- hexagonal Zr(0001)/rhombohedral BiAlO₃(112̄0) interface: ML-r2SCAN+rVV10 shortest distance across the interface 2.1 Å
- Fr2Mn3S4 (Ibam): ML-r2SCAN+rVV10 E(VB) − E(VB−1) in the spin channel of the valence-band maximum 0.01 eV
- NaCa₃TaO₆ (P1̄): ML-r2SCAN + spin-orbit coupling conduction band spin-splitting energy 0 meV
- ScTi2ZnC (P1): ML-r2SCAN solar absorptance of an opaque sample 50 %
- antifluorite-type Na₂O(110) covered by Y(0001): ML-r2SCAN+rVV10 vertical distance across the interface 2.3 Å
- Ta2Cr11Ga17 (P-43m): ML-r2SCAN T_vis of a 10 nm film 20 %
- BaCaZnWO6 (F-43m): ML-r2SCAN ΔE to next CB 0.1 eV
- Ba₂Ni₂In₃ (C2/m): ML-r2SCAN intensity reflection coefficient at 450 nm 49 %
- C₁₆H₂₄Br₂N₄O₂S₂ (P1̄): ML-r2SCAN+rVV10 shifted to the HSE06 gap birefringence (λ = 589 nm) 0.3
- Ca₈In₂Ga (C2/m): ML-r2SCAN theoretical density 2.9 g cm⁻³
- PaCr₂B₆ (Immm): ML-r2SCAN maximum Drude plasma frequency 3.7 eV
- (110) Hf₂Ti₉Cu₇O₂₉ surface (Cmm2): ML-r2SCAN occupied surface-state energy relative to the VBM 0.21 eV